Rough figures, taken from calculations and perturbed at random

Task: estimate the approximate hybrid DFT (HSE06) result for a S dopant on an O site neighboring N in an interstitial position in monoclinic hafnium oxide (remark: S_O–N_i(+6) may not be converged; S_O–N_i(+5) can rearrange into a lower defect; S_O–N_i(+5) may not be converged; S_O–N_i can rearrange into a lower defect; a level of S_O–N_i may be missing).
Answer: transition level (6+/5+) below E_c 5.06 eV